Surrogate-model predictions

formula; symmetry; system; functional; result
rutile SnO₂; -; pair made of strontium at the tin position and an oxygen self-interstitial; ML-predicted HSE06; binding energy (positive if they attract) (between neutral defects) 2.08 eV
diamond cubic Si; Fd-3m; C on Si's site next to interstitial vanadium (V, which isn't a vacancy); estimated HSE06; binding energy (positive if they attract) (C_Si(0) + vanadium_i(+2) → C_Si–vanadium_i(+2)) -0.03 eV
ordered Hf₀.₅Zr₀.₅O₂; Pc, #7; pair made of sodium at the hafnium position and nitrogen at an interstitial site, an ordered alloy; ML-estimated HSE06; binding energy (positive if they attract) (Na_Hf(-3) + N_i(-1) → Na_Hf–N_i(-4)) -0.14 eV
wurtzite GaN; P6₃mc, #186; pair made of iron at the gallium position and antimony at the gallium position; surrogate HSE06; binding energy (positive if they attract) (Fe_Ga(-1) + Sb_Ga(+2) → Fe_Ga–Sb_Ga(+1)) 1 eV
Si2N2O; Cmc21; C on N's site next to Sr on Si's site; ML-HSE06; binding energy (positive if they attract) (C_N(-1) + Sr_Si(-2) → C_N–Sr_Si(-3)) -1.81 eV
monoclinic ZrO₂; -; pair made of lanthanum at the zirconium position and beryllium at an interstitial site; ML-HSE06; binding energy (positive if they attract) (La_Zr(-1) + Be_i(+2) → La_Zr–Be_i(+1)) 0.62 eV
ceria (CeO2); Fm-3m; Sn on Ce's site next to interstitial Ni; ML-estimated HSE06; binding energy (positive if they attract) (Sn_Ce(0) + Ni_i(+4) → Sn_Ce–Ni_i(+4)) 0.8 eV
cubic diamond (C); -; pair made of a substitutional silver dopant and a substitutional magnesium dopant; ML-estimated HSE06; binding energy (positive if they attract) (Fermi level at the conduction band's bottom) 0.36 eV